Surrogate-model predictions

estimated HSE06 gives Sn replacing a Hf atom next to interstitial H in baddeleyite-type HfO2 (remark: shallow levels aren't counted) a (+1/-1) level measured from the valence band maximum of 3.9 eV.